Estimates for ideal, clean interfaces

According to estimated r2SCAN+rVV10, Imm2 Cu2GeTe3(010) on Fm-3m PbS(100) (remark: this method failed a lab check: work of separation) has a W_sep of 0.41 J m-2.

According to estimated r2SCAN+rVV10, a Sr3SnO(100)/zirconium dodecaboride (100) junction has a W_sep of 2.4 J m-2.

According to estimated r2SCAN+rVV10, a cobalt aluminide (110)/tin monoxide (001) junction (remark: this method failed a lab check: work of separation) has a W_sep of 1.37 J m-2.

At the estimated r2SCAN+rVV10 level, a gold(111)/Sr2ZnN2(110) junction (remark: this method failed a lab check: work of separation) shows a W_sep of 1.35 J m-2.

At the estimated r2SCAN+rVV10 level, an erbium arsenide (100)/copper tantalum selenide (100) junction (remark: this method failed a lab check: work of separation) shows a W_sep of 0.97 J m-2.

At the estimated r2SCAN+rVV10 level, a BaPd(010)/lanthanum copper oxysulfide (001) junction (remark: this method failed a lab check: work of separation) shows a W_sep of 1.68 J m-2.

According to estimated r2SCAN+rVV10, Fm-3m Ir2P(111) on P-3c1 Mg4Ta2O9(0001) (remark: this method failed a lab check: work of separation) has a W_sep of 0.78 J m-2.

According to estimated r2SCAN+rVV10, a titanium nitride (100)/V3Ge(100) junction has a W_sep of 2.77 J m-2.